Estimates, from a fitted model

For each compound: ML-estimated enthalpy of formation from the elements [eV/atom]; ML-estimated Debye temperature [K]; ML-estimated highest zone-centre phonon frequency [cm⁻¹]; ML-estimated atomic volume [Å³ per atom]; ML-estimated heat conductivity [W m⁻¹ K⁻¹]
Ni2Pt3 = -0.09, 304, 240, 13.6, 74
MgSeS4 = -0.57, 264, 460, 23, 1.8
Cs3FeF6 = -2.89, 205, 480, 21, 1.1
Si60Ni4 = -0.03, 561, 460, 17.5, 27
NiZn2O3 = -1.60, 504, 530, 9.8, 7.7
CdSi = 0.09, 266, 320, 20, 24
Tl2KYF6 = -3.01, 193, 470, 19.4, 0.8
Hf0.6Ti2.4N1.29 = -1.29, 493, 620, 13.4, 23
NiCuS2 = -0.40, 303, 370, 16.1, 7.4
Ta3V2 = -0.06, 257, 300, 16.5, 16
CsAuCl4 = -1.09, 111, 370, 31, 0.69
BaOs2Se6 = -0.65, 183, 260, 24, 2.2
NaMg2 = 0.00, 325, 250, 27, 62
Tm(NO3)3 (P2_1/c, No. 14) = -0.95, 260, 1700, 13.3, 1.5
Rb18FeBr14O9 = -1.64, 135, 540, 32, 0.70
Ce2Sn17 = -0.30, 187, 160, 27, 19
Tb3FeO6 = -3.34, 427, 660, 13.5, 3.9
Co2Ni = -0.03, 462, 270, 11.0, 130
C2/m TmAgMo2O8 = -2.23, 303, 910, 13.3, 1.7
AgSn = -0.01, 187, 160, 22, 55
Cs3YV2O8 = -2.75, 275, 930, 19.1, 1.6
S3Tl2 = -0.24, 142, 390, 26, 0.74
Pr4O3N2 = -2.80, 333, 540, 16.8, 2.1
FeF5 = -1.70, 247, 750, 13.3, 1.9